Estimates, from a fitted model

# ML-estimated band-gap energy [electron-volts]; ML-estimated melting point [K]
Ba3Bi10Se18 is 0.52 1147
Ag2CaSn0.5Ge0.5S4 is 1.95 1125
As2GeMg is 1.49 1056
Cs0.39Rb0.61SnI3 is 1.46 664
ClLi5O6 is 6.44 907
Cu2CdGeS1.13Se2.87 is 1.52 1099
Ba3O2S is 3.48 1965
Sc0.04Cr2Se2.96 is 0.77 1423